Surrogate-model predictions

* rhombohedral PdCoO₂(0001)/chalcopyrite AgAlTe₂(101) stack: estimated r2SCAN+rVV10 (remark: this method failed a lab check: work of separation) work of separation 2.77 J/m²
* Fm-3m Ir(110) on P42/mbc SeO2(100): estimated r2SCAN+rVV10 (remark: this method failed a lab check: work of separation) work of separation 1.27 J/m²
* cubic ScSb(100)/defect chalcopyrite ZnIn₂Te₄(100) stack: estimated r2SCAN+rVV10 (remark: this method failed a lab check: work of separation) work of separation 0.31 J/m²
* Ga(010) on HfGeO4(112) (scheelite structure): estimated r2SCAN+rVV10 (remark: this method failed a lab check: a work of adhesion's change between two substrates) work of separation 1.37 J/m²
* face-centered cubic Pt(111)/trigonal Ag₂F(011̄1) stack: estimated r2SCAN+rVV10 work of separation 2.19 J/m²
* cubic YB₁₂(110)/A15 W(100) stack: estimated r2SCAN+rVV10 work of separation 5.2 J/m²
* hexagonal Ru(0001)/orthorhombic Ba₂ZnAs₂(010) stack: estimated r2SCAN+rVV10 (remark: this method failed a lab check: work of separation) work of separation 1.55 J/m²
* cubic Mo₃Ga(110)/orthorhombic SrGd₂O₄(001) stack: estimated r2SCAN+rVV10 (remark: this method failed a lab check: work of separation) work of separation 2.02 J/m²
* Pm-3m Ti3InN(100) on R-3m Pt3Te4(0001): estimated r2SCAN+rVV10 work of separation 1.72 J/m²
* Pmmn CuTe(001) on Cm B4C(010): estimated r2SCAN+rVV10 (remark: this method failed a lab check: work of separation) work of separation 1.56 J/m²
* cubic CoSi₂(110)/CsCl-type VTc(110) stack: estimated r2SCAN+rVV10 work of separation 4.82 J/m²
* cubic NaCl(110)/monoclinic Y₂Si₂O₇(110) stack: estimated r2SCAN+rVV10 work of separation 0.61 J/m²
* P6/mmm YSi2(10-11) on P-31m Ta2N(10-10): estimated r2SCAN+rVV10 work of separation 3.12 J/m²
* rhombohedral LiPb(112̄0)/face-centered cubic Rh(111) stack: estimated r2SCAN+rVV10 work of separation 2.59 J/m²
* hexagonal MoP(101̄1)/tetragonal Zr₂Si(211) stack: estimated r2SCAN+rVV10 work of separation 3.65 J/m²
* orthorhombic Cu₂SnTe₃(101)/tetragonal BaO₂(001) stack: estimated r2SCAN+rVV10 (remark: this method failed a lab check: work of separation) work of separation 0.63 J/m²